Surrogate-model predictions

zinc-blende SiGe (space group F-43m), one O atom in place of a host Ge atom adjacent to the N-on-Si substitution, an ordered alloy | ML-predicted HSE06 | energy released by the reaction N_Si(-1) + O_Ge(0) → N_Si–O_Ge(-1) 1.78 eV
monoclinic ZrO2 (space group P21/c), P_O-V_Zr complex | surrogate HSE06 | binding energy when E_F lies at the conduction band's bottom 0.09 eV
rutile TiO2, Cl on O's site next to Zn on Ti's site | ML-HSE06 (remark: shallow levels aren't counted) | ε(+3/+1) − E_V 0.57 eV
diamond cubic Si, Au on Si's site next to interstitial Cu | ML-predicted HSE06 | binding energy (positive if they attract) (Au_Si(-1) + Cu_i(+1) → Au_Si–Cu_i(0)) 0.87 eV
germanium, complex of phosphorus at a germanium site and tellurium replacing a germanium atom | surrogate HSE06 | binding energy (positive if they attract) (Fermi level at the conduction band's bottom) 0.33 eV
β-Si3N4, carbon on the nitrogen site next to niobium at a silicon site | ML-HSE06 (remark: shallow levels aren't counted) | -1/-2 thermodynamic level (from VBM) 5.02 eV
crystalline InGaZnO4, with Ga and Zn ordered in rows, one P atom in place of a host Ga atom directly beside the W-on-In substitution | surrogate HSE06 | binding energy (positive if they attract) (P_Ga(+2) + W_In(+1) → P_Ga–W_In(+3)) -0.46 eV
zinc-blende CdTe, Mo at a site normally held by Cd and Se occupying one Te site side by side | ML-HSE06 | pair binding energy for a Fermi level at mid-gap 0.17 eV
Hf0.5Zr0.5O2 in hafnia's polar orthorhombic form, with Hf and Zr in alternate (001) planes, Ti_Hf-Zn_Hf complex | surrogate HSE06 | binding energy (positive if they attract) (Ti_Hf(-1) + Zn_Hf(-2) → Ti_Hf–Zn_Hf(-3)) -0.14 eV
garnet Y3Al5O12, substitutional S on the O sublattice diffusing with a O vacancy [+2] | ML-estimated HSE06 | rate-limiting migration barrier 1.81 eV
cubic Sc2O3 (space group Ia-3), empty Sc lattice site and one Li atom in an interstitial position on neighbouring sites | ML-predicted HSE06 | binding energy (positive if they attract) (Fermi level at mid-gap) 2.5 eV
wurtzite GaN (space group P63mc), Re occupying one Ga site in the first coordination shell of the Sn-on-Ga substitution | ML-predicted HSE06 (remark: shallow levels aren't counted) | +3/+2 charge-state transition energy above the VBM 1.17 eV
HfSiO4 (space group I41/amd), substitutional Be on the Si sublattice paired with a V_O vacancy | estimated HSE06 | reaction energy gain for Be_Si(0) + v_O(+2) → Be_Si–v_O(+2) 2.12 eV
α-quartz SiO2, Al_Si-Be_i pair | ML-estimated HSE06 | binding energy (positive if they attract) (between neutral defects) 4.41 eV
C (space group Fd-3m), migration of interstitial Si, diamond-cubic, charge +2 | estimated r2SCAN | diffusion barrier 2.17 eV
La2O3, Ta atom at an interstitial site in the +3 charge state, hexagonal | estimated r2SCAN | migration enthalpy 1.76 eV